# Estimates from a network trained on simulations for real and hypothetical materials

At the ML-r2SCAN+rVV10 level, C7H5CuN6S (space group P21/c) shows an effective mass of holes of 6.9 m_e.
At the ML-DFT (r2SCAN) level, a single sulfur impurity atom in zirconium (space group P6/mmm, no. 191) shows a solution energy E_sol (elemental solute reference) of -1.43 eV.
At the ML-r2SCAN+rVV10 with HSE06 band edges level, Pd(001) on top of SnO2-terminated BaSnO₃(001) (cubic perovskite structure) shows a φBn of 0.58 eV.
At the ML-DFT (r2SCAN) level, the (102) surface plane of ScFeIr (space group Pnma, no. 62) shows an E_surf of 2.08 J/m².
At the ML-HSE06 + spin-orbit coupling level, In₀.₆₂₅Ga₀.₃₇₅As₀.₆₈₇₅P₀.₃₁₂₅/In₀.₂₅Al₀.₇₅As₀.₅₆₂₅Sb₀.₄₃₇₅, coherently strained to (001)-oriented InP (remark: this method failed a lab check) shows a conduction band offset (In₀.₂₅Al₀.₇₅As₀.₅₆₂₅Sb₀.₄₃₇₅ relative to In₀.₆₂₅Ga₀.₃₇₅As₀.₆₈₇₅P₀.₃₁₂₅) of 0.91 eV.
According to ML-r2SCAN on a learned potential's paths, O migration by the vacancy mechanism in Ba18Zr3Ga4O30 (space group Fm-3m) (charge: -2, path: the easiest) has an activation energy for migration of 0.98 eV.
At the ML-hybrid DFT (HSE06) level, TlRuVSe3 (space group P21/m) shows an estimated Eg of 0.08 eV.
According to ML-RPBE, the (001) surface plane of ScFe₂Ge₂ (space group I4/mmm, no. 139) has a chlorine adsorption energy calculated with the RPBE functional of -1.81 eV.
At the ML-r2SCAN+rVV10 level, amorphous tellurium aluminum oxynitride (Te₀.₉₂Al₀.₀₈O₁.₄₂₅N₀.₃₅₆) (remark: a learned potential made the glass) shows a ρ of 5.31 g/cm3.
According to ML-DFT (PBEsol), the (01-11) surface plane of Hf₂O (space group P-3m1, no. 164) has a work function Φ of 3.61 eV.
According to ML-HSE06 + spin-orbit coupling, Zn0.6875Cd0.3125Se/Hg0.0625Zn0.9375S0.5625Te0.4375 on GaAs(001) (remark: this method failed a lab check) has a valence band offset (Zn₀.₆₈₇₅Cd₀.₃₁₂₅Se relative to Hg₀.₀₆₂₅Zn₀.₉₃₇₅S₀.₅₆₂₅Te₀.₄₃₇₅) of -0.42 eV.
According to ML-r2SCAN+rVV10, I4/mmm MoSi2(110) on Pm-3m TlCl(100) (remark: this method failed a lab check) has a W_sep of 0.48 J/m².